Estimates, from a fitted model

# ML-estimated Debye temperature θ_D [K]; ML-estimated bulk modulus [GPa]; ML-estimated average atomic volume [Å³]
CePt0.71Zn1.29 intermetallic: 190 78 21.1
HfPd2Pb intermetallic (space group Fm-3m): 170 131 17.90
Ti0.08Mn0.92Bi3Rh intermetallic: 110 47.5 24.7
Ir1 P4: 480 165 15.85
tantalum tungsten sulfide (Ta0.88W0.12S): 310 147 17.17
lanthanum calcium strontium oxide (LaCaSrO4): 400 97 15.93
CuPd2Al intermetallic: 370 169 13.60
Al(MnZn)6 intermetallic: 370 90 14.41
TbCo9Sn4 (space group I4/mcm): 320 140 14.73
ytterbium chromium carbide (YbCr3C12): 570 136 10.28
ZrTa: 160 128 20.5
CaOs4Bi12: 160 79 26.5
YbV6S8: 380 100 16.37
CaCe9Si5Pd17: 210 99 19.54
barium rhodium oxide (Ba2RhO4): 350 116 15.66
Dy3Fe3Tl: 230 76 20.6